Surrogate-model predictions

- 3C-carborundum, complex formed by Ag substituting for Si and Hf substituting for Si: ML-DFT-HSE06 (remark: shallow levels aren't counted) transition level below conduction band (-1/-2) 0.79 eV
- anatase titanium(IV) oxide, complex formed by Na substituting for Ti and interstitial H: estimated DFT-HSE06 (remark: shallow levels aren't counted) transition level below conduction band (+1/0) 2.58 eV
- wurtzite gallium mononitride, complex formed by Cd substituting for Ga and W substituting for Ga: estimated DFT-HSE06 (remark: shallow levels aren't counted) transition level below conduction band (+2/+1) 1.54 eV
- wurtzite aluminium nitride [P63mc], complex formed by Fe substituting for Al and Hf substituting for Al: ML-predicted DFT-HSE06 (remark: shallow levels aren't counted) transition level below conduction band (0/-1) 0.49 eV